All results below come from a machine-learned surrogate that estimates what the named method would give; none is a calculation or measurement. Some random noise has been added.

At the ML-estimated DFT-HSE06 level, the capture energy (drop in energy on adding one neutral interstitial to the neutral cluster) for interstitial sodium attached to a single C4V defect in diamond cubic Si is 4.54 eV.
Evaluating the interfacial dopant segregation energy for the BaSi$_6$/Si(001) heterointerface hosting substitutional sulfur on the Si site (remark: an idealized interface) with ML-estimated DFT-r2SCAN gives about -3.0 eV.
Modelling Cr on Ge's site next to H on O's site in alpha-quartz GeO2 (P3121) with ML-estimated DFT-HSE06, one finds that the pair binding energy (positive means attraction) for neutral pair from neutral constituents is about 0.3 eV.
With exchange and correlation described by ML-estimated DFT-HSE06, the binding energy of the complex (neutral pair from neutral constituents, isolated defects minus complex) for the V_O-P_O associate in ZrSiO4 (I41/amd) is 3.3 eV.
Within ML-estimated DFT-HSE06, the association energy for neutral pair from neutral constituents (energy released on pairing) for the Sb_Sc-V_O associate in C-type scandium oxide comes to 1.4 eV.
The short answer is that the ML-estimated DFT-HSE06 binding energy of the complex for neutral pair from neutral constituents (> 0 is attractive) for As on Te's site next to Se on Te's site in zinc-blende CdTe (F-43m) is 0.12 eV.
